ZnAl3SiN5 in P-1
functional: ML-r2SCAN shifted to the HSE06 gap
n(0): 2.03

hafnium tin oxide (Hf3SnO8) in R3
functional: ML-r2SCAN shifted to the HSE06 gap
n(0): 2.02

LaPS4 in P2_1/m
functional: ML-r2SCAN+rVV10 shifted to the HSE06 gap
n(0): 2.29

Rb2MoCl6 in Pba2
functional: ML-r2SCAN+U+rVV10 shifted to the HSE06 gap
n(0): 1.91

SrAg2GeSe2S2 in C2
functional: ML-r2SCAN+rVV10 shifted to the HSE06 gap
n(0): 2.59

Lu7InTa8O32 in C2
functional: ML-r2SCAN shifted to the HSE06 gap
n(0): 2.06

magnesium rhenium hydride (MgReH9) in P6_3/mmc
functional: ML-r2SCAN shifted to the HSE06 gap
n(0): 1.92

K2Mn2ZnCrCF12 in Cm
functional: ML-r2SCAN+U shifted to the HSE06 gap
n(0): 1.490

ordered Rb1.5K0.5AuAs in Pm
functional: ML-r2SCAN+rVV10 shifted to the HSE06 gap
n(0): 2.60

Na6CdI2Cl6 in Fm-3m
functional: ML-r2SCAN+rVV10 shifted to the HSE06 gap
n(0): 1.73

lithium indium iron selenide (LiInFe4Se8) in F-43m
functional: ML-r2SCAN shifted to the HSE06 gap
n(0): 3.38

Hg3In2Se5S in R3
functional: ML-r2SCAN+rVV10 shifted to the HSE06 gap
n(0): 2.87